README: all listed values are machine-learned estimates of what the stated method would give and should not be cited as calculations or measurements. Some random noise has been added.

This section concerns a Bi–Mn defect pair (Bi(O)–Mn(i)) in fluorite ceria, whose binding energy Eb (positive if bound) for neutral defects in estimated HSE06 is 1.4 eV.
Next is vanadium on Ga's site next to interstitial vanadium in zinc-blende GaSb (F-43m), where estimated HSE06 puts the E$_{bind}$ for neutral pair from neutral constituents (positive means attraction) at 2.1 eV.
For the association energy (energy cost of separating the pair) for neutral defects of a defect pair of P incorporated on the Te sublattice and H incorporated on the Te sublattice (P_Te–H_Te) in zinc-blende CdTe (F-43m), estimated HSE06 yields about 1.0 eV.
We consider Ge on Hf's site next to Pt on Si's site in HfSiO4 (I41/amd), for which the estimated HSE06 E_b for neutral pair from neutral constituents (isolated defects minus complex) is 0.68 eV.
Result for the (H_As + Liᵢ) complex in B3 AlAs, estimated HSE06 level, binding energy of the complex (neutral pair from neutral constituents, isolated defects minus complex): about 1.38 eV.
In this work, the binding energy Eb (energy released on pairing) for neutral pair from neutral constituents for the (As_O + Li_Ge) complex in α-quartz germanium(IV) oxide at the estimated HSE06 level is 7.3 eV.
Method: estimated HSE06; property: binding energy E_b for neutral defects (positive if bound); structure: a Hf interstitial adjacent to a Nb atom occupying an Al lattice site in alpha-Al2O3 (R-3c); value: 2.5 eV.
System: Au on In's site next to interstitial Zn in CuAu-I ordered InGaAs2 (P-4m2, an ordered alloy); functional: estimated HSE06; association energy (neutral pair from neutral constituents, > 0 is attractive): 1.83 eV.
Within the estimated HSE06 approximation, the binding energy (neutral defects, isolated defects minus complex) for Pd_i–Zr_Sn in tetragonal SnO takes the value 0.5 eV.
Next is a Zn interstitial defect adjacent to a Co-on-Ti substitution in rutile TiO<sub>2</sub> (#136), where estimated HSE06 puts the association energy for neutral defects (isolated defects minus complex) at 3.0 eV.
With estimated HSE06, the Eb (isolated defects minus complex) for neutral defects for a vacancy of Ga next to Si on Sb's site in zinc-blende GaSb (F-43m) is about 0.0 eV.
Checked the estimated HSE06 pairing energy for neutral defects (energy cost of separating the pair) for the Re_Ti–Sc_i center in rutile (TiO2) and got 1.7 eV.
This section concerns an interstitial S atom neighboring an interstitial W atom (S$_{\mathrm{i}}$–W$_{\mathrm{i}}$) in CuAu-I ordered InGaAs$_{2}$ (P$\bar{4}$m2, compositionally ordered alloy), whose binding energy (positive if they attract) (between neutral defects) in estimated HSE06 is about 1.22 eV.
